Surrogate-model predictions

{"formula": "wurtzite AlN", "sg": "P63mc", "case": "Ba_Al-Zr_Al pair", "xc": "surrogate HSE06", "binding energy for Ba_Al(0) + Zr_Al(+1) → Ba_Al–Zr_Al(+1) [eV]": 0.35}
{"formula": "beta-Ga2O3", "sg": "C2/m", "case": "N on O's site next to interstitial N", "xc": "estimated HSE06", "remark": "shallow levels aren't counted", "ε(+2/+1) referenced to the valence band edge [eV]": 1.41}
{"formula": "Y2O3", "sg": "Ia-3", "case": "vacancy-mediated selenium diffusion, bixbyite, on O's site, paired with a vacancy of O, charge +2", "xc": "surrogate HSE06", "energy barrier for diffusion (excluding formation) [eV]": 2.06}
{"formula": "silicon", "case": "O_Si-Pd_Si complex", "xc": "surrogate HSE06", "binding energy of the pair in charge state +1 [eV]": 1.82}
{"formula": "cubic CaF2", "case": "Na on the Ca sublattice with C substituting for F as its nearest neighbour", "xc": "ML-HSE06", "charge-conserving binding energy for C_F(+2) + Na_Ca(-1) → C_F–Na_Ca(+1) [eV]": 1.62}
{"formula": "MgO", "sg": "Fm-3m", "case": "1NN complex of substitutional P on the O site with Ga occupying one Mg site", "xc": "surrogate HSE06", "remark": "shallow levels aren't counted", "+1/0 ionization level above the VBM [eV]": 2.13}
{"formula": "α-quartz SiO2", "case": "C on the O site paired with a Na_Si substitution", "xc": "estimated HSE06", "remark": "shallow levels aren't counted", "+1/-1 level relative to the VBM [eV]": 3.74}
{"formula": "polar orthorhombic HfO2", "case": "tellurium replacing an oxygen atom beside substitutional silicon on the oxygen sublattice", "xc": "estimated HSE06", "binding energy at E_F = mid-gap [eV]": 1.66}
{"formula": "α-Al2O3", "case": "complex of sodium in place of one aluminum atom and a V_Al vacancy", "xc": "surrogate HSE06", "binding energy (positive if they attract) (Na_Al(-2) + v_Al(0) → Na_Al–v_Al(-2)) [eV]": 1.15}
{"formula": "zinc-blende GaAs", "case": "nearest-neighbour pair of Zn occupying one Ga site and an extra Co atom between lattice sites", "xc": "ML-predicted HSE06", "binding energy (positive if they attract) (Zn_Ga(-1) + Co_i(+1) → Zn_Ga–Co_i(0)) [eV]": 0.45}
{"formula": "monoclinic ZrO2", "case": "W_Zr-H_i complex", "xc": "estimated HSE06", "fixed-charge binding energy for W_Zr(0) + H_i(-1) → W_Zr–H_i(-1) [eV]": 0.2}
{"formula": "zinc-blende CdTe", "case": "nearest-neighbour pair of a single Te vacancy and Mg occupying one Cd site", "xc": "ML-HSE06", "binding energy of the pair in charge state +2 [eV]": 0.05}
{"formula": "4H-SiC", "sg": "P63mc", "case": "F at an interstitial site next to Zn at a site normally held by C", "xc": "estimated HSE06", "binding energy for Zn_C(-1) + F_i(-1) → Zn_C–F_i(-2) [eV]": 0.41}
{"formula": "zinc-blende ZnS", "case": "Hf_Zn substitutional defect as a nearest neighbour of the V_Zn defect", "xc": "ML-predicted HSE06", "binding energy for all-neutral constituents [eV]": 5.13}
{"formula": "wurtzite GaN", "sg": "P63mc", "case": "interstitial Cr adjacent to I at a site normally held by N", "xc": "ML-HSE06", "reaction energy gain for I_N(+2) + Cr_i(+3) → I_N–Cr_i(+5) [eV]": -2.16}
{"formula": "β-Si3N4", "case": "Fe occupying one Si site with one Al atom in place of a host Si atom as its nearest neighbour", "xc": "estimated HSE06", "remark": "shallow levels aren't counted", "transition level above valence band (-1/-2) [eV]": 1.9}
{"formula": "HfSiO4", "sg": "I41/amd", "case": "F_O substitution paired with yttrium substituting for silicon", "xc": "surrogate HSE06", "association energy for F_O(+1) + Y_Si(0) → F_O–Y_Si(+1) [eV]": 1.03}
{"formula": "rhombohedral LaAlO3", "sg": "R-3c", "case": "complex of F on the O site and In replacing a La atom", "xc": "surrogate HSE06", "reaction energy gain for F_O(+1) + In_La(0) + 2 e⁻ → F_O–In_La(-1) [eV]": 0.34}
{"formula": "HfZrO4", "sg": "Pc", "case": "nearest-neighbour pair of a single Ba atom replacing Hf and a single O vacancy, an ordered alloy", "xc": "surrogate HSE06", "binding energy of the complex formed via Ba_Hf(-2) + v_O(+1) → Ba_Hf–v_O(-1) [eV]": 1.7}
{"formula": "cubic diamond (C)", "case": "C_i-Ni_i complex", "xc": "ML-estimated HSE06", "binding energy for C_i(0) + Ni_i(+1) → C_i–Ni_i(+1) [eV]": 2.56}
{"formula": "hexagonal La2O3", "sg": "P-3m1", "case": "niobium replacing a lanthanum atom beside a germanium atom occupying a lanthanum site", "xc": "surrogate HSE06", "neutral complex dissociation energy [eV]": 1.68}
{"formula": "ZnO", "sg": "P63mc", "case": "Sr interstitial with charge +2, wurtzite", "xc": "ML-estimated r2SCAN", "migration barrier [eV]": 0.68}
{"formula": "TiO2", "sg": "I41/amd", "case": "Co interstitial carrying total charge 0, anatase", "xc": "estimated r2SCAN", "migration barrier [eV]": 0.68}
{"formula": "quartz-type GeO2", "case": "Al_Ge-Li_Ge pair", "xc": "estimated HSE06", "binding energy with the Fermi level at the host's own trapped hole's level [eV]": 1.35}